# Values estimated by a neural network for materials that may not exist (not simulated directly)

We ran ML-r2SCAN+rVV10 on hexagonal SrO (10-10) in P63/mmc and found that its surface energy is 0.98 J/m².

When AgGaSe2 in P-4m2 (temperature: 300) is calculated with ML-r2SCAN+rVV10, the mean lattice thermal conductivity with one isotope of each element at 300 K by the Boltzmann equation in r2SCAN is 1.17 W/(m K).